# Approximate values from a learned model for real and hypothetical materials

At the ML model of a dielectric-dependent hybrid + SOC level, the interface of SrTiO₃ with SrGe₀.₇₅Ti₀.₂₅O₃ (substrate: LaAl₀.₇₅Sc₀.₂₅O₃(001)) (remark: this method failed a lab check) shows a conduction band discontinuity ΔE_c (positive if higher in SrTi₀.₂₅Ge₀.₇₅O₃) of 0.6 eV.